Calculated results with some random noise added

## 4H-SiC, N–P defect pair (N(i)–P(Si))
approximate DFT-HSE06 results
(2+/+) CTL below the CBM: 3.21 eV

## w-AlN, vacancy–Sc defect pair (V(Al)–Sc(Al))
approximate DFT-HSE06 results
remark: Sc_Al–v_Al can rearrange into a lower defect
(2−/3−) CTL below the CBM: 2.92 eV